Estimates from a network trained on simulations for real and hypothetical materials (not calculations)

With ML-r²SCAN+rVV10, we obtain for amorphous B56Hf30Zr7Ge7 oxide (remark: a learned potential made the glass) a Young's modulus E of 77 GPa.
Calculations on glassy S<sub>0.62</sub>Ge<sub>0.2</sub>Te<sub>0.1</sub>As<sub>0.08</sub> with ML-r²SCAN+rVV10 (remark: a learned potential made the glass) yield a Young's modulus E of 14.0 GPa.
With ML-r²SCAN+rVV10, we obtain for glassy Ba<sub>0.69</sub>Ta<sub>0.31</sub>O<sub>1.47</sub> (remark: a learned potential made the glass) a Young's modulus E of 45.7 GPa.
Calculations on glassy Te<sub>0.75</sub>Sb<sub>0.16</sub>Al<sub>0.09</sub> with ML-r²SCAN+rVV10 (remark: a learned potential made the glass) yield a Young's modulus E of 20.9 GPa.
With ML-DFT (r2SCAN), we obtain for melt-quenched amorphous Fe<sub>0.74</sub>B<sub>0.14</sub>C<sub>0.12</sub> (remark: a learned potential made the glass; the modulus is about 15% above a fully relaxed glass's) a Young's modulus E of 182 GPa.
Calculations on amorphous Sn70Al30 oxide with ML-r²SCAN+rVV10 (remark: a learned potential made the glass) yield a Young's modulus E of 142 GPa.
With ML-r²SCAN+rVV10, we obtain for amorphous Si76Al17B7 oxynitride with 37% N (remark: a learned potential made the glass) a Young's modulus E of 134 GPa.
Calculations on glassy Te<sub>0.44</sub>Fe<sub>0.28</sub>N<sub>0.24</sub>H<sub>0.04</sub> (ρ = 2.191 g/cm³) with ML-r²SCAN+rVV10 (remark: a learned potential made the glass) yield a Young's modulus E of 42.5 GPa.
Calculations on amorphous Ca50Zr37Cu13 with ML-DFT (r2SCAN) (remark: a learned potential made the glass; the modulus is about 15% above a fully relaxed glass's) yield a Young's modulus E of 27.2 GPa.
With ML-r²SCAN+rVV10, we obtain for glassy Ta<sub>0.58</sub>Ge<sub>0.27</sub>Bi<sub>0.15</sub>O<sub>2.21</sub> (remark: a learned potential made the glass) a Young's modulus E of 76 GPa.
With ML-r²SCAN+rVV10, we obtain for glassy Sb<sub>0.56</sub>S<sub>0.22</sub>Te<sub>0.12</sub>As<sub>0.1</sub> (remark: a learned potential made the glass) a Young's modulus E of 26.5 GPa.
Calculations on melt-quenched amorphous Fe<sub>0.81</sub>B<sub>0.14</sub>Zr<sub>0.05</sub> with ML-DFT (r2SCAN) (remark: a learned potential made the glass; the modulus is about 15% above a fully relaxed glass's) yield a Young's modulus E of 152 GPa.
Calculations on glassy Te<sub>0.46</sub>Ge<sub>0.31</sub>Se<sub>0.23</sub> with ML-r²SCAN+rVV10 (remark: a learned potential made the glass) yield a Young's modulus E of 19.6 GPa.
With ML-r²SCAN+rVV10, we obtain for amorphous Sn63Pt37 oxide (remark: a learned potential made the glass) a Young's modulus E of 110 GPa.
Calculations on glassy Se<sub>0.47</sub>Ge<sub>0.39</sub>In<sub>0.14</sub> with ML-r²SCAN+rVV10 (remark: a learned potential made the glass) yield a Young's modulus E of 35.8 GPa.
With ML-DFT (r2SCAN), we obtain for melt-quenched amorphous Co<sub>0.69</sub>Ba<sub>0.17</sub>Ti<sub>0.14</sub> (remark: a learned potential made the glass; the modulus is about 15% above a fully relaxed glass's) a Young's modulus E of 56 GPa.
With ML-DFT (r2SCAN), we obtain for melt-quenched amorphous Ca<sub>0.53</sub>Ta<sub>0.31</sub>Y<sub>0.16</sub> (remark: a learned potential made the glass; the modulus is about 15% above a fully relaxed glass's) a Young's modulus E of 27.3 GPa.
Calculations on glassy Hf<sub>0.61</sub>Ti<sub>0.21</sub>Al<sub>0.18</sub>O<sub>1.91</sub> with ML-r²SCAN+rVV10 (remark: a learned potential made the glass) yield a Young's modulus E of 147 GPa.
Calculations on amorphous La2O3/SrO-doped SiO2 (9.3 mol% La2O3 and 6.6 mol% SrO) with ML-r²SCAN+rVV10 (remark: a learned potential made the glass) yield a Young's modulus E of 66 GPa.
Calculations on glassy S<sub>0.64</sub>Te<sub>0.28</sub>Ge<sub>0.08</sub> with ML-r²SCAN+rVV10 (remark: a learned potential made the glass) yield a Young's modulus E of 14.3 GPa.
Calculations on glassy C<sub>0.97</sub>Ni<sub>0.03</sub> (ρ = 3.399 g/cm³) with ML-r²SCAN+rVV10 (remark: a learned potential made the glass) yield a Young's modulus E of 723 GPa.
With ML-r²SCAN+rVV10, we obtain for glassy Se<sub>0.57</sub>As<sub>0.27</sub>Ag<sub>0.16</sub> (remark: a learned potential made the glass) a Young's modulus E of 23.3 GPa.
Calculations on glassy Nb<sub>0.69</sub>La<sub>0.31</sub>O<sub>2.19</sub> with ML-r²SCAN+rVV10 (remark: a learned potential made the glass) yield a Young's modulus E of 72 GPa.
With ML-r²SCAN+rVV10, we obtain for glassy Hf<sub>0.56</sub>Ti<sub>0.23</sub>Ga<sub>0.21</sub>O<sub>1.89</sub> (remark: a learned potential made the glass) a Young's modulus E of 137 GPa.
Calculations on melt-quenched amorphous Ta<sub>0.83</sub>Bi<sub>0.17</sub> with ML-DFT (r2SCAN) (remark: a learned potential made the glass; the modulus is about 15% above a fully relaxed glass's) yield a Young's modulus E of 106 GPa.
Calculations on glassy N-Si (43 at.% Si, balance N, ρ = 2.867 g/cm³) with ML-r²SCAN+rVV10 (remark: a learned potential made the glass) yield a Young's modulus E of 273 GPa.
With ML-DFT (r2SCAN), we obtain for melt-quenched amorphous Fe<sub>0.86</sub>B<sub>0.07</sub>Ni<sub>0.07</sub> (remark: a learned potential made the glass; the modulus is about 15% above a fully relaxed glass's) a Young's modulus E of 149 GPa.
With ML-r²SCAN+rVV10, we obtain for glassy silicon calcium oxynitride (Ca/(Si+Ca) = 0.31, N/(N+O) = 0.16) (remark: a learned potential made the glass) a Young's modulus E of 84 GPa.
With ML-r²SCAN+rVV10, we obtain for glassy aluminum silicon boron oxynitride (Si/(Al+Si+B) = 0.28, B/(Al+Si+B) = 0.11, N/(N+O) = 0.25) (remark: a learned potential made the glass) a Young's modulus E of 146 GPa.
Calculations on glassy Te<sub>0.52</sub>Ge<sub>0.33</sub>Si<sub>0.15</sub>O<sub>2</sub> with ML-r²SCAN+rVV10 (remark: a learned potential made the glass) yield a Young's modulus E of 51.2 GPa.
With ML-r²SCAN+rVV10, we obtain for glassy Se<sub>0.6</sub>As<sub>0.21</sub>Zr<sub>0.19</sub> (remark: a learned potential made the glass) a Young's modulus E of 25.2 GPa.
Calculations on amorphous Sb13Ge41S30Y16 with ML-r²SCAN+rVV10 (remark: a learned potential made the glass) yield a Young's modulus E of 54 GPa.